# Approximate values from a learned model for materials that may not exist (not first-principles results)

Q: What does ML-r2SCAN+rVV10 give for AlFr3F6 [#64]?
A: The energy of formation is -3.41 eV per atom.

Task: estimate the ML-r2SCAN+rVV10 result for CsNb4Ge5 [R32].
Answer: energy of formation -0.26 eV per atom

Task: estimate the ML-r2SCAN+rVV10 result for Tl6BrF5 [#12].
Answer: energy of formation -1.70 eV per atom

Q: What does ML-DFT-r2SCAN give for Ir2CrV [#25]?
A: The energy of formation is -0.41 eV per atom.

Task: estimate the ML-DFT-r2SCAN result for CaMoO4 [I41/a].
Answer: energy of formation -2.74 eV per atom

Q: What does ML-r2SCAN+rVV10 give for Sn2Sc2Ca2Sb3As2 [#139]?
A: The energy of formation is -0.88 eV per atom.

Q: What does ML-r2SCAN+rVV10 give for ordered CaMg2Te2.25Se0.75 [#185]?
A: The energy of formation is -1.41 eV per atom.

Task: estimate the ML-r2SCAN+rVV10 result for Bi3Cu5Sc2 [#12].
Answer: energy of formation -0.21 eV per atom